Learned estimates of DFT results for real and hypothetical materials:

compound & method & remark & φ$_{Bn}$ [eV] \\
\hline
monolayer gallium telluride/Ti$_{2}$CCl$_{2}$ interface & ML-r2SCAN+rVV10 with HSE06 band edges & this method failed a lab check & 1.13 \\
monolayer germanium selenide/ruthenium(10-11) interface & ML-r2SCAN+rVV10 with HSE06 band edges & this method failed a lab check & 0.75 \\
monolayer indium monoselenide/PdBi$_{2}$ interface & ML-r2SCAN+rVV10 with HSE06 band edges & this method failed a lab check & 0.08 \\
monolayer bismuth oxybromide/AuIn$_{2}$(111) interface & ML-r2SCAN+rVV10 with HSE06 band edges & this method failed a lab check & -0.41 \\